Surrogate-model predictions

Compound	Symmetry	Case	Method	Migration barrier [eV]
rock-salt TiN	Fm-3m, cubic	diffusion of Ti-site Bi via Ti vacancies	estimated DFT (r2SCAN)	4.17
bixbyite Y2O3	Ia-3, cubic	diffusion of interstitial N, +3 charge state	ML-estimated hybrid DFT (HSE06)	1.06
rock-salt ZrN	Fm-3m, cubic	diffusion of N-site Sn via N vacancies	ML-estimated DFT (r2SCAN)	4.17
ordered ferroelectric Hf0.5Zr0.5O2	Pc, monoclinic	diffusion of interstitial Cr, +3 charge state	ML-predicted DFT (r2SCAN)	2.67